Surrogate-model predictions

When a single Al atom replacing Ga paired with Te substituting for P at nearest-neighbour distance in zinc-blende GaP (space group F-43m) is calculated with estimated HSE06, the binding energy associated with Al_Ga(0) + Te_P(+1) → Al_Ga–Te_P(+1) is 0.01 eV.
We ran ML-predicted HSE06 on the Hf_Ge-Mg_Ge complex in rutile GeO2 (space group P42/mnm) and found that its energy gain upon Hf_Ge(0) + Mg_Ge(+1) → Hf_Ge–Mg_Ge(+1) is 0.33 eV.
We ran ML-estimated HSE06 on the V_S-Cu_i complex in zinc-blende ZnS and found that its binding energy (positive if they attract) (between neutral defects) is 1.71 eV.
When Zn substituting for Sc paired with a Li interstitial in C-type Sc2O3 is calculated with estimated HSE06, the fixed-charge binding energy for Zn_Sc(-1) + Li_i(+1) → Zn_Sc–Li_i(0) is 0.83 eV.
When vanadium at a substitutional site paired with Co at an interstitial site in cubic diamond (C) is calculated with ML-HSE, the binding energy ((vanadium_C-Co_i)⁻¹ formed from vanadium_C⁻¹ + Co_i⁰, energy cost of separating the pair) is 1.77 eV.
We ran ML-predicted HSE06 on the Cu_i defect with a single Cl atom replacing N as its nearest neighbour in bulk hexagonal BN and found that its binding energy (positive if they attract) (Fermi level at mid-gap) is 0.64 eV.
When the S_N-Sn_Al complex in wurtzite AlN (space group P63mc) is calculated with estimated HSE06, the binding energy (Fermi level at the valence band's top) is -0.8 eV.
When Be on the Si site beside Al in place of one Si atom in α-quartz SiO2 is calculated with ML-predicted HSE06, the binding energy (attraction positive) for Al_Si(0) + Be_Si(0) → Al_Si–Be_Si(0) is 1.42 eV.